Estimates for ideal, clean interfaces

Compound, Method, Remark, Work of separation [J/m²]
film of ZnSe2 (100) [Pa-3] on CaMoO4 (101) [I41/a], ML-estimated r2SCAN+rVV10, -, 0.32
film of ZrCoBi (110) [F-43m] on CsPbBr3 (110) [Pm-3m], ML-estimated r2SCAN+rVV10, -, 0.99
film of CaMg2As2 (10-11) [P-3m1] on CdS (100) [F-43m], ML-estimated r2SCAN+rVV10, -, 0.9
film of ErMg (111) [Pm-3m] on KCl (100) [Fm-3m], ML-estimated r2SCAN+rVV10, this method failed a lab check: work of separation, 0.43
film of NbRh3 (110) [Pm-3m] on ScPt (110) [Pm-3m], ML-estimated r2SCAN+rVV10, -, 3.96
film of LaSeF (10-12) [P63/mmc] on Bi2GeTe4 (0001) [R-3m], ML-estimated r2SCAN+rVV10, -, 0.38
Cmcm YSi(111) on Fm-3m Li2S(110), ML-estimated r2SCAN+rVV10, this method failed a lab check: work of separation, 0.66
film of Ti (0001) [P63/mmc] on Sr2Ge (100) [Pnma], ML-estimated r2SCAN+rVV10, this method failed a lab check: work of separation, 1.54
Fm-3m HgF2(111) on R-3m RbDyO2(10-11), ML-estimated r2SCAN+rVV10, -, 1.43
film of TaRu (101) [P4/mmm] on Tl2PtCl6 (100) [Fm-3m], ML-estimated r2SCAN+rVV10, this method failed a lab check: work of separation, 0.92
film of GdSb (100) [Fm-3m] on CsAgO (110) [I4/m], ML-estimated r2SCAN+rVV10, this method failed a lab check: work of separation, 0.91
film of ZrGe (010) [Pnma] on NiGe (001) [Pnma], ML-estimated r2SCAN+rVV10, -, 2.73